ML estimates for possibly hypothetical materials (not calculations):

amorphous Co73Ga19Zr8
functional: ML-DFT-r2SCAN
remark: a learned potential made the glass; the modulus is about 15% above a fully relaxed glass's
elastic modulus (E): 136 GPa

amorphous Zr₃₆.₂La₂.₇O₃₀.₆N₃₀.₆
functional: ML-r2SCAN+rVV10
remark: a learned potential made the glass
elastic modulus (E): 143 GPa